crystal, symmetry, system, functional, result
Rb2OsO5, #42, -, ML-r2SCAN+rVV10, crystal density 4.94 g/cm3
Fe2In3VO9, #186, -, ML-r2SCAN+U, Debye temperature from the mean phonon frequency 656 K
LaY4Ni2GeP5, #31, -, ML-r²SCAN, elastic stiffness C12 60 GPa
CsCuCoCl4, I-4, -, ML-r2SCAN+U+rVV10, effective hole mass parallel to the ab plane 8.7 m₀
Na2Ni3(AsO4)2(OH)2, #12, -, ML-r2SCAN+U and HSE06, RI 1.76
AsTeO4, C2/c, -, ML-r²SCAN, Im ε_inter at ħω = 1.25 eV 1.53
SrMg2Zn2Ge2, #166, -, ML-r²SCAN, absorption cross section per unit volume of a small sphere in water from 400 to 700 nm 9.2 μm²/μm³
Na3O, #162, -, ML-r²SCAN, lattice vibrational free energy at 200 K 13.2 meV atom⁻¹
CuMn14GaO16, #123, -, ML-r²SCAN, cohesive energy Ec 4.87 eV per atom
S2Br2O11, Pna21, -, ML-r²SCAN, r2SCAN band gap without spin-orbit coupling 3.16 eV
Ca8Fe3PSe4, #11, -, ML-r²SCAN, reflectivity at 633 nm 29.2 %
C3H10P9NaO5, #7, -, ML-r2SCAN+rVV10, predicted lowest direct bandgap 3.38 eV
Sr6Al5Si3P5, P1, -, ML-r2SCAN+rVV10 shifted to the HSE06 gap, predicted energy difference ΔE (absorption onset minus band gap) 0.335 eV
Fe4MoSi, #164, -, ML-r²SCAN, energy of the lowest non-ferromagnetic order relative to the ferromagnetic state 6 meV per magnetic atom
CaSO4(010)/PdS2(001) stack, -, -, ML-r2SCAN+rVV10, interfacial dipole shift 0.07 eV
LiGa3P2Se2, #42, at 300 kelvin, ML-r2SCAN+rVV10, κph with boundary scattering for 100 nm grains 7.7 W/m-K
BaV2O4, #57, at 300 kelvin, ML-r²SCAN, median mean free path (MFP) of heat-conducting phonons 16.8 nm
VCoTe4P2, #12, -, ML-r2SCAN+U, spin polarization at the Fermi level 40 %
CaAsO2, #12, -, ML-r2SCAN+U, elastic stiffness C13 38 GPa
Y3IrAl3Si2, P-62m, -, ML-r²SCAN, atomic volume 19.2 A^3/atom
Cs2In2SiSe6, #9, -, ML-HSE, predicted lowest direct bandgap 2.81 eV
Mn3Co, #25, -, ML-r²SCAN, elastic stiffness C13 49 GPa
CrNiMoO6, #102, -, ML-r2SCAN+U and HSE06, "maximum e31,f 0.93 C m⁻²"
LiZrYS4, Imma, -, ML-r²SCAN, r2SCAN band gap without spin-orbit coupling 1.47 eV